Task: estimate the ML-DFT (r2SCAN) result for Rb3Na3Sc2V4S12 (C2/m).
Answer: formation enthalpy -1.53 eV per atom

Q: What does ML-DFT (r2SCAN) give for H1 In1 Li2 O8 P2 (P2$_{1}$, no. 4)?
A: The formation enthalpy is -2.27 eV per atom.

Task: estimate the ML-DFT (r2SCAN) result for In$_{2}$AsP(110) covered by HfGe.
Answer: interface energy 0.57 J m⁻²

Task: estimate the ML-r2SCAN+rVV10 result for melt-quenched amorphous Nb$_{0.58}$Si$_{0.25}$Ge$_{0.17}$O$_{2.29}$ (remark: a learned potential made the glass).
Answer: elastic modulus (E) 59 GPa

Task: estimate the ML-DFT (r2SCAN) result for Ca2 Hf1 Ni2 O11 W2 (P2/m, no. 10).
Answer: r2SCAN electronic dielectric constant 5.46

Task: estimate the ML-r2SCAN+rVV10 result for the C(001) (diamond structure)–Ru(0001) interface (remark: this method failed a lab check).
Answer: work of separation W$_{sep}$ 4.11 J m⁻²

Task: estimate the ML-RPBE result for the (100) facet of Mg$_{2}$WNi$_{20}$Sn$_{6}$ intermetallic (Fm$\bar{3}$m, no. 225).
Answer: OH adsorption energy using the revised PBE functional of Hammer, Hansen and Nørskov -0.77 eV

Q: What does ML-r2SCAN+rVV10 give for melt-quenched amorphous Hf$_{0.4}$Al$_{0.35}$Ti$_{0.25}$O$_{1.82}$ (remark: a learned potential made the glass)?
A: The ΔE$_{f}$ is -3.46 eV per atom.

Task: estimate the ML-hybrid DFT (HSE06) result for the (010) surface of LiCdGaS3 (Cm) (from the bulk band edges).
Answer: VBM depth below vacuum 6.70 eV

Task: estimate the ML-DFT (r2SCAN) result for the cadmium aluminum oxide CdAl$_{2}$O$_{4}$ (R$\bar{3}$m, no. 166).
Answer: CBM effective mass 0.39 mₑ

Task: estimate the ML-DFT (r2SCAN) result for TaPd2 on InAlP2(110).
Answer: interface energy 0.53 J m⁻²

Task: estimate the ML-r2SCAN with HSE06 band edges result for ZnO(0001) covered by Pt (remark: this method failed a lab check).
Answer: n-SBH 1.07 eV

Task: estimate the ML-HSE06 with spin–orbit coupling result for Al$_{0.125}$Ga$_{0.875}$As/In$_{0.0625}$Al$_{0.1875}$Ga$_{0.75}$As$_{0.375}$P$_{0.625}$ grown on GaAs(110) (remark: this method failed a lab check).
Answer: CBO (In$_{0.0625}$Al$_{0.1875}$Ga$_{0.75}$As$_{0.375}$P$_{0.625}$ relative to Al$_{0.125}$Ga$_{0.875}$As) 0.19 eV

Q: What does ML-DFT (r2SCAN) give for a CeNa3F7(20-1) slab (Cm) (from the bulk band edges)?
A: The VBM depth below vacuum is 8.52 eV.

Task: estimate the ML-r2SCAN+rVV10 result for the (001) facet of lithium cadmium chloride LiCdCl$_{3}$ (Pnma, no. 62).
Answer: VBM depth below vacuum 7.91 eV

Q: What does ML-r2SCAN+rVV10 with HSE06 band edges give for Bi(0001)/1L MoTe$_{2}$ (remark: this method failed a lab check)?
A: The n-SBH is 0.30 eV.

Task: estimate the ML-DFT (r2SCAN) result for H in Al at 900 K.
Answer: Gibbs energy of GB segregation -0.18 eV

Q: What does ML-DFT (r2SCAN) give for Ta2Si on CdSe(000-1)?
A: The interface energy is 0.92 J m⁻².

Task: estimate the ML-DFT (r2SCAN) result for the (100) surface of OsSi2P4 (P1) (from the bulk band edges).
Answer: VBM depth below vacuum 5.51 eV

Q: What does ML-DFT (r2SCAN) give for Ba$_{2}$Pd$_{4}$Al$_{3}$ intermetallic (Cmce, no. 64)?
A: The G-modulus is 21.7 GPa.

Task: estimate the ML-DFT (r2SCAN) result for Gd$_{2}$ZrZnNi$_{4}$ intermetallic (P$\bar{4}$m2, no. 115).
Answer: predicted band gap 0.00 eV

Task: estimate the ML-DFT (r2SCAN) result for the (110) facet of iridium aluminum germanide Ir$_{2}$AlGe (Fm$\bar{3}$m, no. 225).
Answer: surface energy γ 0.76 J m⁻²

Q: What does ML-DFT (r2SCAN) give for ZrTiNbN3 (P-3m1)?
A: The G-modulus is 175 GPa.

Task: estimate the ML-r2SCAN+rVV10 result for C$_{22}$H$_{30}$O$_{4}$S$_{2}$Si$_{2}$ (P$\bar{1}$, no. 2).
Answer: CBM effective mass 6.1 mₑ